At the ML-r²SCAN+rVV10 level, bilayer TaNiI2 (remark: this method failed a lab check) shows a reversible work of separation per unit interface area of 0.285 J m-2.
According to ML-r²SCAN+rVV10, a stack of two CoPtTe4 monolayers (remark: this method failed a lab check) has a reversible work of separation per unit interface area of 0.720 J m-2.